None of the values below was calculated or measured; each is a machine-learned estimate of what the named method would yield. Some random noise has been added.

Evaluating the relaxed work of adhesion for Pd(001) bonded to TaN-terminated tungsten carbide-type TaN(10-11) with S at an areal density of 2.2 nm^-2 in between (remark: this method has passed no lab check, and failed one on pairs that react) with estimated r2SCAN+rVV10 gives about 2.9 J m⁻².
Turning to K(110)/Hf-terminated HfB$_{2}$(0001) with F at a dose of 6.3e14 cm^-2 between film and substrate (remark: not checked against measurements), the estimated r²SCAN separation energy per unit area (after relaxation, impurity kept on the side that minimizes the energy) amounts to 0.7 J m⁻².
For an interstitial Li atom at the Si(001) face beneath a layer of WC (remark: an idealized interface), the interfacial segregation energy (energy at the preferred interface site, taking the semiconductor interior as zero) at the estimated r²SCAN level of theory is 0.1 eV.
The interface segregation energy (referenced to the dopant inside the semiconductor, negative if the best interface site attracts it) for an extra F atom between lattice sites at an interface site in the TaB$_{2}$/Si(001) stack (remark: an idealized interface), according to estimated r²SCAN, is -1.4 eV.
Question: For Pd$_{2}$Ge (Fe2P type) on Si(111) with substitutional Be at the interface (remark: an idealized interface), what is the interface segregation energy (lowest-energy interface site minus semiconductor bulk site) in estimated r²SCAN? Answer: -1.4 eV.
For Ag(001)/NbSi$_{2}$(11-21) with 12.9 atoms of O per square nanometre between film and substrate (remark: this method has passed no lab check, and failed one on pairs that react), we find the estimated r2SCAN+rVV10 relaxed work of separation (cost per unit area of detaching the film, with the impurity on the more favourable face) to be 0.8 J m⁻².
The estimated r²SCAN data give the interfacial work of separation (both surfaces relaxed, impurity retained by the one that binds it more strongly) for the V(110)/NiSi$_{2}$(110) interface after the addition of B at 0.62 monolayer coverage (remark: not checked against measurements) as about 3.3 J m⁻².
The predicted relaxed work of separation (cost per unit area of detaching the film, with the impurity on the more favourable face) for Co(0001) on baddeleyite-type ZrO$_{2}$(001) with S impurities at 5.0e14 cm⁻² where the two meet (remark: not checked against measurements), using estimated r²SCAN, is 0.1 J m⁻².
System: a Ti interstitial neighboring a Bi atom occupying an O lattice site in B1 magnesium monoxide; functional: estimated HSE06; complex binding energy (positive if bound) for neutral defects: about 6.0 eV.
Next is an extra Ni atom between lattice sites at the TaSi$_{2}$ (CrSi2 type)/Ge(111) interface (remark: an idealized interface), where estimated r²SCAN puts the bulk-to-interface transfer energy (dopant energy at the best interface site minus that in the semiconductor) at about -2.2 eV.
With exchange and correlation described by estimated r²SCAN, the segregation energy (best interface site versus semiconductor bulk, negative values favour pile-up) for Te on a host lattice site at the interface that Ge(001) forms with a-La$_{2}$O$_{3}$ (remark: an idealized interface; a learned potential made the glass) is about -1.16 eV.
Using estimated r²SCAN, we find that the segregation energy (negative when the best interface site is more stable than a site inside the semiconductor) for one Sc atom in an interstitial position at the junction of Sb and Ge(001) (remark: an idealized interface) is about -2.1 eV.
The table lists the estimated r²SCAN relaxed work of separation (impurity left on the energetically preferred surface) for Cu(111) bonded to Sr-terminated SrMoO$_{3}$(001) with 0.20 ML of S in between (remark: not checked against measurements) as 1.0 J m⁻².
The estimated r²SCAN prediction for the relaxed work of separation (impurity left on the energetically preferred surface) of the NiAl(110)/MoSi$_{2}$(001) interface after the addition of Si at 0.90 monolayer coverage (remark: not checked against measurements) is 1.7 J m⁻².
For the relaxed work of separation (cost per unit area of detaching the film, with the impurity on the more favourable face) of the Al(001)/C54-type TiSi$_{2}$(111) interface after the addition of O impurities at 1.3e15 cm⁻² (remark: not checked against measurements), estimated r²SCAN yields 0.13 J m⁻².
For a vanadium substitutional on germanium adjacent to an arsenic substitutional on germanium in zinc-blende Si0.5Ge0.5 (atomically ordered alloy), the estimated HSE06 pairing energy for neutral pair from neutral constituents (energy cost of separating the pair) is 1.0 eV.
Q: What is the estimated r²SCAN interfacial work of separation for Ni(001) on PdCoO$_{2}$(01-12) with C at a coverage of 0.55 ML trapped beneath the film (remark: not checked against measurements)? A: 1.09 J m⁻².
Checked the estimated r²SCAN segregation energy (energy change on moving the dopant from inside the semiconductor to its most stable interface site) for the Zn interstitial at the plane of contact between RhSb (relaxed from COD 9009911) and Si(001) (remark: an idealized interface) and got about -2.2 eV.
